{"compound": "amorphous Y70Se30 oxynitride with 32% N", "method": "ML-r2SCAN meta-GGA", "remark": "a learned potential made the glass", "formation energy [eV/atom]": -2.5}
{"compound": "Al0.625Ga0.375Sb/In0.625Al0.375As on GaSb(110)", "method": "ML-HSE06 with spin–orbit coupling", "remark": "this method failed a lab check", "electron barrier from the first layer into the second [eV]": -1.0}
{"compound": "cobalt vanadium silicide (Co₂VSi)", "space_group": "P4/mmm", "system": "(001) facet", "method": "ML-r2SCAN meta-GGA", "work function [eV]": 4.8}
{"compound": "Cu₃Au (111) contact to 1L-Bi₂Se₃", "method": "ML-r²SCAN+rVV10", "unrelaxed work of separation [J/m²]": 0.9}
{"compound": "tungsten sulfide selenide", "space_group": "P3̄m1", "system": "(0001) facet", "method": "ML-r2SCAN meta-GGA", "ionization energy [eV]": 5.5}
{"compound": "P-3m1 MgI2(0001) on Fd-3m Si(100)", "method": "ML-r²SCAN+rVV10", "remark": "this method failed a lab check", "work of separation [J/m²]": 0.2}
{"compound": "Ir (111)–NaTaO₃ (010) interface", "method": "ML-r²SCAN+rVV10 with HSE06 band edges", "electron barrier [eV]": 1.0}
{"compound": "aluminium", "space_group": "Fm3̄m", "system": "dilute-limit Si incorporation", "method": "ML-r2SCAN meta-GGA", "heat of solution from its element [eV]": 0.7}
{"compound": "V3Cr6Fe2W", "space_group": "Fmm2", "method": "ML-r2SCAN meta-GGA", "plasma frequency [eV]": 3.3}
{"compound": "TiS₂ contact to 1L-SnSe", "method": "ML-r²SCAN+rVV10", "unrelaxed work of separation [J/m²]": 0.4}
{"compound": "BaTh(PO4)2", "space_group": "Pc", "method": "ML-r2SCAN meta-GGA", "bulk modulus [GPa]": 75}
{"compound": "RbZnVP6O18", "space_group": "P1", "method": "ML-r²SCAN+U", "mean electron mass [m_e]": 32}
{"compound": "intermetallic ZnSn₂", "space_group": "Cmcm", "method": "ML-r2SCAN meta-GGA", "phonon-limited resistivity at 300 K [μΩ cm]": 14}
{"compound": "beryllia", "space_group": "P6₃/mmc", "system": "(101̄2) facet", "method": "ML-r2SCAN meta-GGA", "surface energy [J/m2]": 1.1}
{"compound": "TiSi on F-terminated diamond(001)", "method": "ML-r2SCAN meta-GGA", "interface energy [J/m²]": -2.3}
{"compound": "CSb₇", "space_group": "C2/m", "system": "(401̄) facet", "method": "ML-r2SCAN meta-GGA", "work function [eV]": 4.3}
{"compound": "Ba2TiMoO6", "space_group": "Pmmm", "method": "ML-r²SCAN+U", "predicted band gap [eV]": 0.5}
{"compound": "AlAs₁₋ₓSbₓ (x = 0.5)/InₓGa₁₋ₓP (x = 0.875) heterostructure (substrate: InP(001))", "method": "ML-HSE06 with spin–orbit coupling", "remark": "this method failed a lab check", "electron barrier from the first layer into the second [eV]": -0.6}
{"compound": "Y₇ZrSi₈O₂₈", "space_group": "P1", "method": "ML-r2SCAN meta-GGA", "predicted band gap [eV]": 0.9}
{"compound": "HgPtIr2O6", "space_group": "Cmmm", "method": "ML-r2SCAN meta-GGA", "bulk modulus [GPa]": 227}
{"compound": "amorphous SiO₂/HfO₂ stack with an oxide layer whose cations are 50% silver and 50% germanium", "method": "ML-r2SCAN meta-GGA", "remark": "a learned potential made the glass; this method failed a lab check; the HfO2 is largely crystalline", "threshold shift [V]": -0.71}
{"compound": "Ag5VSe4F2", "space_group": "Amm2", "method": "ML-HSE06 hybrid DFT", "electronic permittivity": 9}
{"compound": "Sc12In8CoRh3", "space_group": "Cmmm", "system": "(221) surface", "method": "ML-r2SCAN meta-GGA", "surface energy [J/m2]": 1.3}
{"compound": "calcium manganese iron oxide (CaMnFe₄O₈)", "space_group": "F4̄3m", "method": "ML-r²SCAN+U", "energy of formation [eV/atom]": -1.9}
{"compound": "Ag2VO(W2O7)", "space_group": "P21/c", "method": "ML-r²SCAN+U", "remark": "without LO-TO splitting", "top optical phonon [cm-1]": 897}
{"compound": "cesium sodium vanadium oxide (Cs₂NaVO₄)", "space_group": "Cmc2₁", "system": "(010) facet, from the bulk band edges", "method": "ML-HSE06 hybrid DFT", "ionization energy [eV]": 4.9}
{"compound": "tetragonal CsAgO (110) on an orthorhombic ZrGeTe₄ (010) substrate", "method": "ML-r²SCAN+rVV10 with HSE06 band edges", "valence offset (film less substrate) [eV]": -0.6}
{"compound": "cubic CdSe (100) on a cubic ZrOS (110) substrate", "method": "ML-r²SCAN+rVV10", "remark": "this method failed a lab check", "work of separation [J/m²]": 0.6}
{"compound": "C₁₂H₈CuI₂N₂O₄", "space_group": "P2₁/c", "method": "ML-r²SCAN+rVV10", "hole mass [m_e]": 9}
{"compound": "rhombohedral Ca₂PI (101̄4) on a cubic MgO (100) substrate", "method": "ML-r²SCAN+rVV10 with HSE06 band edges", "valence offset (film less substrate) [eV]": 2.7}
{"compound": "Sr2TeSe", "space_group": "F-43m", "system": "Se on Sr's site", "method": "ML-HSE06 hybrid DFT", "remark": "further charges may be stable", "transition level above valence band (+1/0) [eV]": 0.7}
{"compound": "β-(AlₓGa₁₋ₓ)₂O₃ (x = 0.125)/β-Al₁.₂₅In₀.₂₅Ga₀.₅O₃ heterostructure (substrate: β-AlIn₀.₂₅Ga₀.₇₅O₃(001))", "method": "an ML model of a dielectric-dependent hybrid with spin–orbit coupling", "remark": "this method failed a lab check", "electron barrier from the first layer into the second [eV]": 0.5}